A fitted model's guesses for known or invented materials (not calculations).

[ML-DFT-r2SCAN] RbNi2P4 in I4/mmm: G-modulus = 44.0 GPa